A fitted model's guesses for known or invented materials (not simulated directly):

formula; space group; functional; R_min at the reflectivity dip [%]
tetragonal SrMg; P4/mmm; ML-r2SCAN; 51.6
hexagonal LaMg₇Sc₂₁Co₃C₈; P6̄m2; ML-r2SCAN; 41.5
orthorhombic HfPtIr₂; Cmcm; ML-r2SCAN; 47.2
Y4GeAs3; Pm-3m; ML-r2SCAN; 28.5
orthorhombic La₃PrPd₂InSn₂; Amm2; ML-r2SCAN; 44.4
monoclinic La₄PTe₂Se; P2/m; ML-r2SCAN+rVV10; 11.7
orthorhombic Mg₂CaSi; Amm2; ML-r2SCAN; 50.8
orthorhombic Sc₅HfIr₆; Immm; ML-r2SCAN; 31.5
orthorhombic Ca₃W; Cmcm; ML-r2SCAN; 48.9
Sr2Sb2O; I4/mmm; ML-r2SCAN+rVV10; 15.9
tetragonal PdPbBi; I4mm; ML-r2SCAN; 60.5
orthorhombic Sr₅Co₂Cu₃As₂P₄; Fmm2; ML-r2SCAN; 31.4
Ti6NbRu5; Immm; ML-r2SCAN; 55.6
tetragonal HoCuP₂; P4/nmm; ML-r2SCAN; 37.5
tetragonal MnIn₃Ru₈Rh₂Au₂; P4̄2m; ML-r2SCAN; 61.3
tetragonal Nb₇Ga₁₂Fe₂Ru₁₅Au₂; P4/mmm; ML-r2SCAN; 52.6
YTa6Co3B4C; Cm; ML-r2SCAN; 47.5
trigonal YAl₂Si₂; P3̄m1; ML-r2SCAN; 42.4
tetragonal Ca₂PtMg; P4/mmm; ML-r2SCAN; 43.4
tetragonal Sn₄Ga₂P; I4̄2m; ML-r2SCAN+rVV10; 48.2
orthorhombic Zn₃Pt₂Hf₉; Immm; ML-r2SCAN; 48.3
orthorhombic Y₂Zr₅Ir₃; Cmc2₁; ML-r2SCAN; 43.7
orthorhombic Ti₂Ni₂Zn; Immm; ML-r2SCAN; 50.9
rhombohedral Zn₂InO₄; R3̄m; ML-r2SCAN; 3.4